# Machine-learning estimates for materials that may not exist

At the ML-r2SCAN+rVV10 with HSE06 band edges level, the Tc(101̄1)/Ca₂SiO₄(010) interface (remark: this method failed a lab check) shows an n-type SBH of 1.87 eV.